Estimated by a model fitted to DFT

ML-predicted r2SCAN+rVV10 predicts that cubic YZn (111) deposited on tetragonal Hf$_3$Si$_2$ (100) has a work of separation of 3.03 J m-2.
ML-predicted r2SCAN+rVV10 predicts that tetragonal TaAs (103) deposited on rock-salt LiH (100) (remark: this method failed a lab check: work of separation) has a work of separation of 0.68 J m-2.